Estimated by a model fitted to DFT

- bcc Ta(100) with a γ′-Cu3Al(100) overlayer: ML-predicted r²SCAN+rVV10 work of separation 3.59 J/m²
- Pm-3m BaSnO3(100) on Fm-3m ThO2(111): ML-predicted r²SCAN+rVV10 work of separation 1.12 J/m²
- cubic SrO(100) with a SiO2(001) (P41212) overlayer: ML-predicted r²SCAN+rVV10 work of separation 2.59 J/m²
- F-43m GaN(100) on P-3m1 Ho2O2Se(0001): ML-predicted r²SCAN+rVV10 work of separation 1.91 J/m²
- anti-CdI2-type Nb2C(01−12)/Ce(111) interface: ML-predicted r²SCAN+rVV10 (remark: this method has passed no lab check, and failed one on pairs that react) work of separation 2.92 J/m²
- F-43m YNiBi(110) on P42/mnm SnO2(100): ML-predicted r²SCAN+rVV10 work of separation 1.85 J/m²
- D022 NbGa3(101) with a hexagonal Nb5N6(10-12) overlayer: ML-predicted r²SCAN+rVV10 work of separation 2.61 J/m²
- P4/mbm V3B2(100) on P42/mnm V8N(110): ML-predicted r²SCAN+rVV10 work of separation 6.18 J/m²
- cubic FeSi(110) with a cubic ZrRu(110) overlayer: ML-predicted r²SCAN+rVV10 (remark: this method failed a lab check: work of separation) work of separation 4.38 J/m²
- hexagonal Cr2AlC(10-10) with a tetragonal Ni3P(110) overlayer: ML-predicted r²SCAN+rVV10 work of separation 2.13 J/m²
- olivine-type BeAl2O4(100)/TiN(001) interface: ML-predicted r²SCAN+rVV10 (remark: this method failed a lab check: a work of adhesion's change between two substrates) work of separation 1.13 J/m²
- P63/mmc NbSe2(0001) on P63/mmc AlTi4N3(0001): ML-predicted r²SCAN+rVV10 work of separation 3.17 J/m²
- Al-ended 211 MAX-type Nb2AlC(0001)/V(110) interface: ML-predicted r²SCAN+rVV10 (remark: this method has passed no lab check, and failed one on pairs that react) work of separation 4.16 J/m²
- fcc Au(110) with a cubic CoSi(110) overlayer: ML-predicted r²SCAN+rVV10 work of separation 2.55 J/m²
- orthorhombic PbBr2(001) with a β-WP2(010) overlayer: ML-predicted r²SCAN+rVV10 (remark: this method failed a lab check: work of separation) work of separation 0.3 J/m²
- Pnnm Ti2Se(100) on I-42d SiO2(110): ML-predicted r²SCAN+rVV10 (remark: this method failed a lab check: work of separation) work of separation 2.3 J/m²
- rock salt-type ZrC(001)/Al(111) interface: ML-predicted r²SCAN+rVV10 (remark: this method has passed no lab check, and failed one on pairs that react) work of separation 2.18 J/m²
- half-Heusler YNiSb(110) with a rock-salt MgO(100) overlayer: ML-predicted r²SCAN+rVV10 work of separation 0.68 J/m²
- Fm-3m Co2MnSi(111) on I41/amd TiO2(101): ML-predicted r²SCAN+rVV10 (remark: this method failed a lab check: work of separation) work of separation 1.7 J/m²
- C40 TaGe2(10-11) with a 1T-PdTe2(0001) overlayer: ML-predicted r²SCAN+rVV10 work of separation 1.39 J/m²
- Pm-3m YZn(110) on F-43m InP(100): ML-predicted r²SCAN+rVV10 (remark: this method failed a lab check: work of separation) work of separation 2.54 J/m²
- rhenium diboride-type ReB2(11−20)/Ag(001) interface: ML-predicted r²SCAN+rVV10 (remark: this method has passed no lab check, and failed one on pairs that react) work of separation 2.76 J/m²
- monoclinic Li3TaO4(001) with a hexagonal TiB2(10-12) overlayer: ML-predicted r²SCAN+rVV10 (remark: this method failed a lab check: work of separation) work of separation 2.12 J/m²
- Pnma Pt3Ge2(100) on Cmcm TiSi2(021): ML-predicted r²SCAN+rVV10 work of separation 3.13 J/m²
- rhombohedral TlErS2(0001) with a tetragonal TlInSe2(100) overlayer: ML-predicted r²SCAN+rVV10 work of separation 0.2 J/m²
- Pn-3m Ag2O(100) on P212121 Ag2GeO3(001): ML-predicted r²SCAN+rVV10 work of separation 1.58 J/m²
- P63/mcm Y5Si3(10-10) on Fm-3m KCl(100): ML-predicted r²SCAN+rVV10 (remark: this method failed a lab check: work of separation) work of separation 0.57 J/m²
- orthorhombic ScAlN2(010) [wurtzite (10-10)] with a cubic SrZrO3(110) overlayer: ML-predicted r²SCAN+rVV10 work of separation 1.94 J/m²
- trigonal SrZn2As2(10-11) with a fcc Cu(100) overlayer: ML-predicted r²SCAN+rVV10 (remark: this method failed a lab check: work of separation) work of separation 1.44 J/m²
- Fm-3m TaC(100) on Fm-3m KBr(100): ML-predicted r²SCAN+rVV10 (remark: this method failed a lab check: work of separation) work of separation 0.44 J/m²
- P41212 SiO2(100) on P42/nmc ZrO2(100): ML-predicted r²SCAN+rVV10 work of separation 2.75 J/m²
- fcc Pd(100) with a hexagonal Mg(10-10) overlayer: ML-predicted r²SCAN+rVV10 work of separation 3.98 J/m²